Approximate values: calculated results with some random noise added.

Next is Si₀.₅Ge₀.₅ contacted by amorphous Ti₀.₅₀(Si,Ge)0.50 (wide sample 1) with the Si atom at site 1 of plane 3 (first neighbours: 2 Ge, 2 Si) replaced by Ga, where approximate HSE06 (VASP, unrelaxed) puts the segregation energy relative to the bulk at about -0.3 eV.
In approximate HSE06, the Eb for neutral defects (isolated defects minus complex) associated with N on O's site next to Y on Hf's site in HfZrO4 (Pc, an ordered alloy) is 1.5 eV.
The approximate HSE06 + spin-orbit coupling result for the VBO (Si₀.₆₂₅Ge₀.₃₁₂₅Sn₀.₀₆₂₅ relative to Si₀.₇₅Ge₀.₁₂₅Sn₀.₁₂₅) of Si₀.₆₂₅Ge₀.₃₁₂₅Sn₀.₀₆₂₅/Si₀.₇₅Ge₀.₁₂₅Sn₀.₁₂₅, coherently strained to (001)-oriented Ge is -0.3 eV.
For the ΔE_seg (AlN bulk → interface) of Sn_Al or Sn_Ga at the AlN/GaN(0001) interface (sheet concentration of 2.85×10¹⁴ atoms/cm²), approximate HSE06 yields about -0.22 eV.
Turning to v(Ta)-mediated W(Ta) diffusion in rock-salt TaC (Fm3̄m), the approximate r²SCAN Em (3D) amounts to about 5.00 eV.
According to approximate r²SCAN, the E_bind of the vacancy-impurity complex (attractive if > 0) for v(Mo)-mediated Al(Mo) diffusion in bcc Mo (Im3̄m) equals about 0.1 eV.
The table lists the approximate HSE06 Eb for (v(O)–v(Sc))′ formed from v(O)•• + v(Sc)′′′ (isolated defects minus complex) for a vacancy of O next to a vacancy of Sc in cubic Sc2O3 (Ia-3) as 2.5 eV.
For F_i at the In₀.₂₅Ga₀.₇₅N/GaN(0001) heterointerface (sheet concentration of 2.85×10¹⁴ atoms/cm²), we find the approximate r²SCAN E_rel of an interstitial in the GaN interior vs. the main interface site to be 0.67 eV.
Our approximate r²SCAN estimate of the Em in the (1 0 0) plane for Gaᵢ diffusion in monoclinic ZrO₂ (P2₁/c, q = +3) is about 2.24 eV.
If approximate HSE06 (Ansatz, on a learned potential's structure, coarse mesh) is used for a (112̄2) boundary between ruthenium grains with C inserted in cavity 1 and O in cavity 3, the resulting E_seg per defect is -0.36 eV.
Approximate HSE06 Eb for (P(Si)–v(Zr))•• formed from P(Si)• + v(Zr)• (isolated defects minus complex) for a phosphorus-for-silicon substitution complexed with a zirconium vacancy defect in zircon-type ZrSiO₄ (remark: the host may rearrange around P_Si–v_Zr(+2); a lower state of P_Si–v_Zr(+2) may be missing; P_Si–v_Zr can rearrange into a lower defect; the host may rearrange around v_Zr(+1); a lower state of v_Zr(+1) may be missing): about 0.64 eV.
